1. Ti5Ga5N4 (space group P3m1), (11-20) facet: ML-DFT-r2SCAN WF 3.76 eV
2. Hf6Sn2Si (space group Imma): ML-DFT-r2SCAN ΔEf -0.48 eV/atom
3. a-SiO2/(Tc,Te)Ox/a-HfO2 (Tc:Te = 75:25 in the interlayer): ML-DFT-r2SCAN (remark: a learned potential made the glass; this method failed a lab check; the HfO2 is largely crystalline) threshold-voltage change (ΔVTH) -0.337 V
4. MgCoPdF6 (space group P1): ML-r2SCAN+U CBM effective mass 8.2 mₑ
5. InAlP (In fraction 0.875)/MgSSe (Se fraction 0.5625) heterostructure, strained to GaP (001): ML-HSE06 + spin-orbit coupling (remark: this method failed a lab check) conduction band discontinuity ΔEc (positive if higher in MgS0.4375Se0.5625) 0.29 eV
6. AlGaAs (Al fraction 0.25)/InP heterostructure, strained to In0.0625Ga0.9375Sb (110): ML-HSE06 + spin-orbit coupling (remark: this method failed a lab check) valence band discontinuity ΔEv (positive if higher in Al0.25Ga0.75As) 0.43 eV
7. ZnAl3SiN5 (space group Cm): ML-DFT-r2SCAN ΔEf -1.31 eV/atom
8. Ba4O7 (space group P-1): ML-DFT-r2SCAN (remark: without LO-TO splitting) top zone-centre optical mode 950 1/cm
9. cubic CdF2(110)/orthorhombic perovskite YScO3(001) heterostructure: ML-r2SCAN+rVV10 with HSE06 band edges valence band discontinuity ΔEv (positive if higher in CdF2) -3.22 eV
10. ordered AlAs0.25P0.75 (space group P-43m), migration of the Al interstitial, ion charge: 3, path: the easiest: ML-HSE06 on a learned potential's paths activation energy for migration 1.33 eV
11. Ag(001) on NbB(111) (CrB structure): ML-r2SCAN+rVV10 (remark: this method failed a lab check) separation work 2.50 J/m2
12. NiNd2S3 (space group C2/m), (001) facet: ML-DFT-r2SCAN E_surf 0.63 J/m2
13. CaCdO2 (space group R-3m): ML-DFT-r2SCAN static εr 14.6
14. YMn2Al5 (space group I4/mmm), (110) facet: an ML model of the study of adsorption in HSE06+D4 (starting from r2SCAN's structures) HSE06+D4 adsorption energy of hydrogen -0.62 eV
15. β-Al0.75In0.25GaO3/β-AlGaO3 heterostructure, strained to β-Al2O3 (001): an ML model of a dielectric-dependent hybrid + spin-orbit coupling (remark: this method failed a lab check) valence band discontinuity ΔEv (positive if higher in β-Al0.75In0.25GaO3) 0.17 eV
16. Fe12Cu3Ni10Ir5 (space group Im-3m), v_Cu⁰ center, at the Cu-rich extreme: ML-DFT-r2SCAN defect formation energy 1.32 eV
17. Cu(111) coating on La2SiO5(−101): ML-r2SCAN+rVV10 (remark: this method failed a lab check) separation work 0.91 J/m2
18. AcBiOSe2 (space group P4/nmm): ML-DFT-r2SCAN static εr 84
19. Zn3MoO6 (space group P63/mcm), (10-11) facet: ML-DFT-r2SCAN E_vac − E_VBM 6.71 eV
20. RuO2 (space group Fm-3m), (331) facet: ML-r2SCAN+rVV10 E_surf 1.61 J/m2
21. GePdAl3 (space group I4mm), v_Ge⁰ center, at the Ge-rich extreme: ML-DFT-r2SCAN defect formation energy 1.17 eV
22. Ge4CaSe5 (space group Cc): ML-r2SCAN+rVV10 effective mass of holes 0.47 mₑ
23. RuAl(110) coating on β-gallia-structured Al2O3(100): ML-r2SCAN+rVV10 with HSE06 band edges electron barrier height 2.72 eV
24. a-Al2O3–crystalline Ta3O interface: ML-DFT-r2SCAN (remark: a learned potential made the glass; this method failed a lab check) effective gate work function φm,eff 4.28 eV